FeP₃(011̄) slab [P1̄, #2], from the bulk band edges by ML-HSE06 -> ionization energy 5.90 eV